Surrogate-model predictions

I4/mcm Hf2Ge(112) on R-3m Ba3P2O8(0001) | ML-r2SCAN+rVV10 (remark: this method failed a lab check: work of separation) | W$_{sep}$: 1.07 J m⁻²
Pnma Cr3C2(001) on Pm-3m CoAl(110) | ML-r2SCAN+rVV10 | W$_{sep}$: 4.24 J m⁻²
Ca$_4$P$_2$O(101) grown on CuInSe$_2$(110) | ML-r2SCAN+rVV10 | W$_{sep}$: 0.83 J m⁻²
Tm$_2$O$_2$S(01-11) grown on Ga$_4$GeO$_8$(001) | ML-r2SCAN+rVV10 | W$_{sep}$: 1.21 J m⁻²
Na(110) grown on CaBr$_2$(100) | ML-r2SCAN+rVV10 (remark: this method failed a lab check: work of separation) | W$_{sep}$: 0.18 J m⁻²
YGe(010) grown on TiGe$_2$(010) | ML-r2SCAN+rVV10 | W$_{sep}$: 2.14 J m⁻²
trigonal SiO$_2$(10-10) grown on NiF$_2$(110) | ML-r2SCAN+rVV10 | W$_{sep}$: 2.02 J m⁻²
Cr$_2$AlC(0001) grown on HfIr$_3$(111) | ML-r2SCAN+rVV10 | W$_{sep}$: 6.3 J m⁻²
Cu$_2$SnTe$_3$(010) grown on Cr$_2$O$_3$(0001) | ML-r2SCAN+rVV10 (remark: this method failed a lab check: work of separation) | W$_{sep}$: 0.57 J m⁻²
Li$_3$Sb(100) grown on TiO$_2$(100) (P4$_2$/mnm) | ML-r2SCAN+rVV10 | W$_{sep}$: 1.3 J m⁻²
CaO(100) grown on Ca$_4$Sb$_2$O(001) | ML-r2SCAN+rVV10 | W$_{sep}$: 0.78 J m⁻²
NdHg(110) grown on TaC(100) | ML-r2SCAN+rVV10 | W$_{sep}$: 1.95 J m⁻²
ScAlN$_2$(010) [wurtzite (10-10)] grown on Si$_2$CN$_4$(100) | ML-r2SCAN+rVV10 | W$_{sep}$: 2.19 J m⁻²
Pt(111) grown on BaNbO$_3$(111) | ML-r2SCAN+rVV10 | W$_{sep}$: 4.28 J m⁻²
Ta$_5$N$_6$(0001) grown on Si(100) | ML-r2SCAN+rVV10 (remark: this method failed a lab check: work of separation) | W$_{sep}$: 2.51 J m⁻²
As$_2$O$_5$(100) grown on WSe$_2$(0001) | ML-r2SCAN+rVV10 | W$_{sep}$: 0.51 J m⁻²
P63/mmc Zr(0001) on Fm-3m ScN(100) | ML-r2SCAN+rVV10 (remark: this method failed a lab check: work of separation) | W$_{sep}$: 2.29 J m⁻²
ScPt$_3$(111) grown on Ba$_2$MgWO$_6$(111) | ML-r2SCAN+rVV10 (remark: this method failed a lab check: work of separation) | W$_{sep}$: 2.01 J m⁻²
Im-3m Li(100) on P-62m Pt2Ge(10-10) | ML-r2SCAN+rVV10 | W$_{sep}$: 2.78 J m⁻²
Im-3m Fe(110) on P63/mmc PtSb(10-10) | ML-r2SCAN+rVV10 | W$_{sep}$: 2.53 J m⁻²
LiYF$_4$(112)–Sr(001) interface | ML-r2SCAN+rVV10 (remark: this method failed a lab check: a work of adhesion's change between two substrates) | W$_{sep}$: 0.46 J m⁻²
Ca(001) on V2C(110) (ζ-Fe2N structure) | ML-r2SCAN+rVV10 (remark: this method has passed no lab check, and failed one on pairs that react) | W$_{sep}$: 2.25 J m⁻²
P21/c MoO2(10-1) on Fm-3m Ag(110) | ML-r2SCAN+rVV10 | W$_{sep}$: 0.91 J m⁻²
LaNi$_2$(110) grown on CoSi$_2$(110) | ML-r2SCAN+rVV10 | W$_{sep}$: 3.59 J m⁻²
Cmcm NbB(010) on Cmcm TlI(001) | ML-r2SCAN+rVV10 (remark: this method failed a lab check: work of separation) | W$_{sep}$: 1.41 J m⁻²
Pnma ThSe2(101) on Pnma BaSi2O5(100) | ML-r2SCAN+rVV10 | W$_{sep}$: 0.22 J m⁻²
P4/mbm Hf3Ge2(111) on Pm-3m HfRu(100) | ML-r2SCAN+rVV10 | W$_{sep}$: 4.95 J m⁻²
AuI(001) grown on CaSe(100) | ML-r2SCAN+rVV10 | W$_{sep}$: 0.26 J m⁻²
SrPd$_5$(11-21) grown on Ta$_2$Te$_3$(20-1) | ML-r2SCAN+rVV10 | W$_{sep}$: 1.43 J m⁻²
Ag$_2$F(10-10) grown on AgInO$_2$(01-12) | ML-r2SCAN+rVV10 (remark: this method failed a lab check: work of separation) | W$_{sep}$: 1.05 J m⁻²
PdCu$_3$(111) grown on CaCd$_2$As$_2$(0001) | ML-r2SCAN+rVV10 (remark: this method failed a lab check: work of separation) | W$_{sep}$: 1.57 J m⁻²
Fm-3m Co2FeAl(100) on Fm-3m Co2MnSi(110) | ML-r2SCAN+rVV10 | W$_{sep}$: 4.61 J m⁻²